Surrogate-model predictions

Al2O3 [C2/m], interstitial W diffusion, θ-phase, charge +3; ML-r2SCAN; long-range migration barrier: 1.58 eV
SnO, As interstitial, q = +1, tetragonal; ML-r2SCAN; migration barrier: 0.87 eV
GaN, diffusing Re interstitials in charge state +2, wurtzite; surrogate r2SCAN; migration barrier: 1.33 eV
zincblende gallium(III) arsenide, interstitial vanadium diffusion, singly positive; surrogate HSE06; migration barrier: 1.01 eV
ZnS, Sb in interstitial configuration carrying total charge +2, zinc-blende; ML-predicted r2SCAN; migration energy: 0.99 eV
Si [Fd-3m], vacancy-mediated Be diffusion, diamond-cubic, on Si's site, paired with a vacancy of Si, charge +2; ML-predicted HSE06; diffusion barrier: 1.66 eV
TiSi2 [Fddd], Nb_Si–V_Si complex, C54; ML-r2SCAN; migration barrier: 1.53 eV
zinc-blende ZnTe, +4 state of Ta(i); ML-HSE06; rate-limiting migration barrier: 1.77 eV
Ge [Fd-3m], P migration by the interstitial mechanism, diamond-cubic, charge 0; estimated HSE06; kinetic barrier to long-range diffusion: 0.47 eV
rhombohedral LiTaO3, Co_i in the +3 charge state; ML-r2SCAN; migration barrier: 2.25 eV
BeO, Y in interstitial configuration, q = +3, wurtzite; ML-estimated r2SCAN; rate-limiting migration barrier: 2.05 eV
zinc-blende CdTe, migration of the vanadium interstitial, charge state +1; surrogate hybrid DFT (HSE06); migration barrier: 0.77 eV
BN, diffusing Re interstitials in the +1 charge state, zinc-blende; ML-estimated r2SCAN; diffusion barrier: 2.46 eV
SiO2 [P3221], N atom at an interstitial site carrying total charge +3, α-quartz; ML-estimated HSE06; activation energy for migration: 1.39 eV
YF3, +2 state of Cd interstitial, orthorhombic; surrogate HSE06; migration barrier: 1.46 eV
Y2O3, vacancy-mediated Cd_Y (V_Y partner) carrying total charge -3, bixbyite; surrogate r2SCAN; energy barrier for diffusion (excluding formation): 2.47 eV